Formula, Space group, Case, Method, Remark, Result
K4Rh3IrS8, R-3m, sulfur self-interstitial (S_i), ML-r2SCAN+rVV10 with HSE06 band edges, further charges may be stable, (+1/0) thermodynamic transition level above the valence band edge 0.37 eV
monolayer MoSe2 supported on Ti3C2Cl2, -, -, ML-r2SCAN+rVV10 with HSE06 band edges, this method failed a lab check, n-type Schottky barrier height 0.82 eV